Rough figures, taken from calculations and perturbed at random.

Result for a MgEr/AlGaN2(0001) stack (remark: this method failed its lab check; 4f levels left out), approximate r2SCAN with HSE06 band edges level, Schottky barrier height for holes: 3.78 eV.
As for Sr migration by the vacancy mechanism in HfO2 (Pca21, polar orthorhombic, on Hf's site, paired with a vacancy of Hf, charge -6), the E_mig along [0 0 1] with approximate DFT-HSE06 comes out at about 3.06 eV.
In the case of tantalum containing dissolved manganese at 400 kelvin, the solute segregation energy at the strongest trapping site from approximate DFT-r2SCAN is about -0.92 eV.
For interfacial Ge occupying Ga or In lattice sites in the In0.5Ga0.5As/InP(001) heterostructure (1.43×10¹⁴ per cm²), the approximate DFT-r2SCAN E(solute at interface) − E(solute in bulk InP) is about -0.24 eV.
The value we adopt for the approximate DFT-r2SCAN rigid work of separation of a Hf3Ti electrode on amorphous ZrO2 (remark: a learned potential made the glass) is 4.80 J/m².
Checked the approximate PBE0 E_bind (positive if bound) for Al_Si[-] + B_Si[+] -> (Al_Si-B_Si)[0] for Al on Si's site next to B on Si's site in HfSiO4 (I41/amd) (remark: Al_Si–B_Si can rearrange into a lower defect) and got about 0.84 eV.
Checked the approximate DFT-HSE06 energy change on moving the impurity from the main interface site to a substitutional site in the silicon interior for Mg in place of Ge or Si at the interface of Ge on Si(111) (1.95×10¹⁴ per cm²) and got about 1.0 eV.
Turning to a Ga substitutional on Ti complexed with a Ga substitutional on Ti in rutile TiO2 (P42/mnm, no. 136) (remark: sensitive to the host's soft mode; Ga_Ti–Ga_Ti can rearrange into a lower defect), the approximate DFT-HSE06 metastable charge-state transition level (2-/-) referenced to the VBM amounts to 0.4 eV.
Approximate r2SCAN (Ansatz, on VASP's structure, cutoff ev: 600) electron injection barrier shift for arsenic incorporated in the film on the silicon site surrounded by 2 titanium and 4 silicon atoms (site 1) in sample 6 of silicon contacted with amorphous Ti0.50Si0.50: -0.3 eV.
According to approximate HSE06 with spin–orbit coupling, the electron injection barrier shift for gallium incorporated in the film on the silicon site surrounded by 7 titanium and 2 silicon atoms (site 8) in sample 15 of silicon contacted with amorphous Ti0.50Si0.50 equals about -0.06 eV.
The approximate DFT-HSE06 result for the migration energy barrier Em parallel to the (0 0 1) plane of migration of the F_O–V_O pair in hexagonal La2O3 (P-3m1, no. 164, charge state +1) (remark: At the highest saddle the closed shell isn't the lowest electronic state; In r2SCAN a state with 2 unpaired electrons is lower at the lowest form or the saddle, and no path was calculated in it) is about 1.90 eV.
For the GB segregation free energy of Al in Rh at 500 K, approximate DFT-r2SCAN yields about -0.01 eV.
Density functional theory with approximate DFT-r2SCAN puts the charge-state transition level (2-/-) referenced to the VBM for Al on Si's site next to N on O's site in α-quartz SiO2 (P3221) at 4.6 eV.
Based on approximate r2SCAN+rVV10 with HSE06 band edges, the valence-band offset (PtSTe minus WSSe) for the 2D heterostructure WSSe/PtSTe (remark: this method failed a lab check: barrier for holes) is estimated at -0.20 eV.
In approximate r2SCAN+rVV10 with HSE06 band edges, the valence-band offset (ZnSiN2 minus CdP2) associated with Pna21 ZnSiN2(010) on Pna21 CdP2(100) is about -1.36 eV.
Approximate DFT-r2SCAN predicts the E(solute at interface) − E(solute in bulk Si0.5Ge0.5) for Li as an interstitial at the interface of Si0.5Ge0.5 on Si(001) (0.84×10¹⁴ per cm²) (remark: the alloy is an ordered stand-in) to be about 0.0 eV.
At the approximate DFT-HSE06 level, the E_bind (positive if bound) for neutral pair from neutral constituents for a substitutional C atom complexed with a substitutional In atom in diamond-cubic Ge (Fd-3m, no. 227) is 0.7 eV.
Our approximate r2SCAN+rVV10 with HSE06 band edges estimate of the valence-band offset (SrTiO3 minus SnF3) for a SrTiO3(100) (Pm-3m)/SnF3(100) (Fm-3m) stack is about 0.43 eV.
